Estimated by a model fitted to DFT

Task: estimate the surrogate HSE06 hybrid DFT result for Ti on La's site next to interstitial Mn in hexagonal La2O3 [P-3m1].
Answer: binding energy (positive means attraction) for Fermi energy at mid-gap 0.68 eV

Task: estimate the surrogate r2SCAN meta-GGA result for interstitial Ga (Ga_i) diffusion in CaF2 [Fm-3m] (fluorite-type, q=+3).
Answer: migration barrier 1.86 eV